At the ML-r2SCAN level, Sr0.66Mg0.26Zr0.06Si0.02Ox glass (remark: a learned potential made the glass) shows a formation energy of -2.86 eV atom⁻¹.
At the ML-r2SCAN+D3 level, Te0.57As0.18Sb0.14Si0.11 glass (remark: a learned potential made the glass) shows a formation energy of 0.05 eV atom⁻¹.
At the ML-r2SCAN+D3 level, S0.44Te0.36Ge0.2 glass (remark: a learned potential made the glass) shows a formation energy of -0.10 eV atom⁻¹.
According to ML-r2SCAN, amorphous Se60Sr40 oxide (remark: a learned potential made the glass) has a formation energy of -2.10 eV atom⁻¹.
According to ML-r2SCAN, silicon tantalum titanium oxynitride glass (Si0.81Ta0.13Ti0.06O1.742N0.215) (remark: a learned potential made the glass) has a formation energy of -2.68 eV atom⁻¹.
At the ML-r2SCAN level, amorphous Ga oxynitride with 5% N (remark: a learned potential made the glass) shows a formation energy of -2.16 eV atom⁻¹.
At the ML-r2SCAN level, silicon scandium lanthanum aluminum oxynitride glass (Si0.68Sc0.19La0.07Al0.06O1.099N0.494) (remark: a learned potential made the glass) shows a formation energy of -2.49 eV atom⁻¹.
At the ML-r2SCAN level, yttrium gallium magnesium oxynitride glass (Y0.52Ga0.32Mg0.16O0.77N0.433) (remark: a learned potential made the glass) shows a formation energy of -2.32 eV atom⁻¹.
According to ML-r2SCAN, Si0.49Al0.34Y0.17Ox glass (remark: a learned potential made the glass) has a formation energy of -3.14 eV atom⁻¹.
According to ML-r2SCAN, Ta0.44Si0.42Sc0.07Sr0.07Ox glass (remark: a learned potential made the glass) has a formation energy of -3.03 eV atom⁻¹.
At the ML-r2SCAN level, amorphous S79Al18La3 oxynitride with 35% N (remark: a learned potential made the glass) shows a formation energy of -1.70 eV atom⁻¹.
At the ML-r2SCAN+D3 level, Ge0.45Al0.26Se0.21Te0.08 glass (remark: a learned potential made the glass) shows a formation energy of -0.42 eV atom⁻¹.
According to ML-r2SCAN, amorphous Si68Al26Sc6 oxide (remark: a learned potential made the glass) has a formation energy of -2.99 eV atom⁻¹.
According to ML-r2SCAN+D3, Ge0.41Si0.21Te0.21Se0.17 glass (remark: a learned potential made the glass) has a formation energy of 0.00 eV atom⁻¹.
According to ML-r2SCAN, yttrium aluminum silicon oxynitride glass (Y0.47Al0.31Si0.22O1.131N0.319) (remark: a learned potential made the glass) has a formation energy of -2.94 eV atom⁻¹.
At the ML-r2SCAN+D3 level, amorphous As26Si34S40 (remark: a learned potential made the glass) shows a formation energy of -0.31 eV atom⁻¹.
At the ML-r2SCAN level, amorphous Si64Sc36 oxynitride with 7% N (remark: a learned potential made the glass) shows a formation energy of -3.01 eV atom⁻¹.
At the ML-r2SCAN level, amorphous Mg68Y28Si4 oxide (remark: a learned potential made the glass) shows a formation energy of -3.05 eV atom⁻¹.
At the ML-r2SCAN level, amorphous Si85Ti15 oxynitride with 20% N (remark: a learned potential made the glass) shows a formation energy of -2.49 eV atom⁻¹.
At the ML-r2SCAN level, silicon yttrium oxynitride glass (Si0.93Y0.07O1.554N0.274) (remark: a learned potential made the glass) shows a formation energy of -2.63 eV atom⁻¹.
At the ML-r2SCAN level, Mg0.44Ti0.34Si0.12Sc0.1Ox glass (remark: a learned potential made the glass) shows a formation energy of -3.04 eV atom⁻¹.
At the ML-r2SCAN+D3 level, As0.57S0.3Sb0.07Si0.06 glass (remark: a learned potential made the glass) shows a formation energy of -0.05 eV atom⁻¹.
According to ML-r2SCAN, Si0.81Sc0.19Ox glass (remark: a learned potential made the glass) has a formation energy of -3.03 eV atom⁻¹.
At the ML-r2SCAN+D3 level, amorphous As7Ge4Se89 (remark: a learned potential made the glass) shows a formation energy of 0.04 eV atom⁻¹.
At the ML-r2SCAN+D3 level, Se0.64Sb0.21Ge0.08Ga0.07 glass (remark: a learned potential made the glass) shows a formation energy of -0.24 eV atom⁻¹.
At the ML-r2SCAN+D3 level, Se0.41Sb0.37As0.13Ge0.09 glass (remark: a learned potential made the glass) shows a formation energy of -0.07 eV atom⁻¹.
At the ML-r2SCAN+D3 level, As0.63Te0.29S0.08 glass (remark: a learned potential made the glass) shows a formation energy of 0.11 eV atom⁻¹.
According to ML-r2SCAN+D3, Se0.72Si0.15Ge0.07S0.06 glass (remark: a learned potential made the glass) has a formation energy of -0.21 eV atom⁻¹.
According to ML-r2SCAN, Al0.54La0.27Si0.11Ta0.08Ox glass (remark: a learned potential made the glass) has a formation energy of -3.29 eV atom⁻¹.
According to ML-r2SCAN, amorphous Si48Al29La23 oxynitride with 34% N (remark: a learned potential made the glass) has a formation energy of -2.50 eV atom⁻¹.
According to ML-r2SCAN+D3, amorphous Sb42As16Te42 (remark: a learned potential made the glass) has a formation energy of 0.03 eV atom⁻¹.
At the ML-r2SCAN+D3 level, Te0.39Sb0.29Si0.2Ge0.12 glass (remark: a learned potential made the glass) shows a formation energy of 0.07 eV atom⁻¹.